# Learned estimates of DFT results for real and hypothetical materials (not calculations)

At the ML-r²SCAN+rVV10 level, Ga(010) on an OsO2(110) substrate (remark: this method failed a lab check) shows a work of separation of 2.26 J/m².